rhombohedral Na$_{5}$Ag$_{2}$Tl$_{5}$ (R$\bar{3}$m); ML-r2SCAN; reflectivity at 633 nm: 71.2 %
tetragonal Sr$_{2}$Zn$_{3}$InGe$_{4}$ (P$\bar{4}$m2); ML-r2SCAN; reflectivity at 633 nm: 51.2 %
orthorhombic YBiAu$_{3}$Al (Cmcm); ML-r2SCAN; reflectivity at 633 nm: 64.9 %
Y2CaRh3Si4 (P-4m2); ML-r2SCAN; reflectivity at 633 nm: 55.2 %
ScVB4 (P6/mmm); ML-r2SCAN; reflectivity at 633 nm: 55.6 %
rhombohedral Y$_{8}$HfN$_{8}$F$_{2}$ (R$\bar{3}$m); ML-r²SCAN+rVV10; reflectivity at 633 nm: 9.9 %
TiNb4Al2Sn2C (P4/mmm); ML-r2SCAN; reflectivity at 633 nm: 52.0 %
tetragonal Ru$_{4}$Au (I4/m); ML-r2SCAN; reflectivity at 633 nm: 75.3 %